Machine-learning estimates, not calculations

ML-predicted DFT-HSE06 predicts that the F_i-N_Te complex in cubic ZnTe has a complex binding energy for N_Te (q = -1) + F_i (q = +1) → (N_Te–F_i) (q = 0) (> 0 is attractive) of 1.03 eV.